Estimated by a model fitted to DFT

According to surrogate r2SCAN+rVV10, Pnma PtGe(001) with a Fd-3m LaRu2(100) overlayer has an interfacial work of separation of 2.99 J/m2.
According to surrogate r2SCAN+rVV10, P4/nmm NaMgAs(101) with a Cmcm ZrSi(010) overlayer (remark: this method failed a lab check: work of separation) has an interfacial work of separation of 0.74 J/m2.
At the surrogate r2SCAN+rVV10 level, Pm-3n Cr3Si(100) on Fm-3m Al(100) shows an interfacial work of separation of 3.54 J/m2.
At the surrogate r2SCAN+rVV10 level, F-43m AlSb(100) with a P6/mmm LaGa2(10-12) overlayer (remark: this method failed a lab check: work of separation) shows an interfacial work of separation of 1.7 J/m2.
According to surrogate r2SCAN+rVV10, P-3m1 MgI2(0001) with a Cmcm Hf3AlN(001) overlayer (remark: this method failed a lab check: work of separation) has an interfacial work of separation of 0.46 J/m2.
At the surrogate r2SCAN+rVV10 level, Pd(111)/ZnF2(110) (rutile structure) (remark: this method failed a lab check: a work of adhesion's change between two substrates) shows an interfacial work of separation of 0.77 J/m2.
According to surrogate r2SCAN+rVV10, F-43m BeSe(111)A with an Im-3m Fe(110) overlayer (remark: this method failed a lab check: work of separation) has an interfacial work of separation of 1.53 J/m2.
At the surrogate r2SCAN+rVV10 level, Pm-3m ThTe(110) on R-3m NaHoS2(10-14) (remark: this method failed a lab check: work of separation) shows an interfacial work of separation of 1.13 J/m2.
According to surrogate r2SCAN+rVV10, I-4 ZnAl2Se4(001) with a Fm-3m NaCl(100) overlayer has an interfacial work of separation of 0.5 J/m2.
According to surrogate r2SCAN+rVV10, Ni(001) on GaN(11−20) (wurtzite structure) (remark: this method failed its lab check) has an interfacial work of separation of 2.69 J/m2.
At the surrogate r2SCAN+rVV10 level, R-3m AgScO2(0001) with a Fd-3m Si(111) overlayer shows an interfacial work of separation of 1.93 J/m2.
According to surrogate r2SCAN+rVV10, Ba(110)/Ti-terminated TiB2(0001) (aluminium diboride structure) (remark: this method has passed no lab check, and failed one on pairs that react) has an interfacial work of separation of 1.98 J/m2.
According to surrogate r2SCAN+rVV10, Pnma NdBO3(100) with a Pnma NiSi(011) overlayer (remark: this method failed a lab check: work of separation) has an interfacial work of separation of 1.33 J/m2.
At the surrogate r2SCAN+rVV10 level, P4/nmm WO3(001) with a Fm-3m ScAs(100) overlayer (remark: this method failed a lab check: work of separation) shows an interfacial work of separation of 1.05 J/m2.
According to surrogate r2SCAN+rVV10, Fm-3m TaN(100) with a Pm-3m TaIr3(100) overlayer has an interfacial work of separation of 4.34 J/m2.
At the surrogate r2SCAN+rVV10 level, P6_3/mmc MoS2(0001) with a R-3m CsICl2(01-12) overlayer shows an interfacial work of separation of 0.2 J/m2.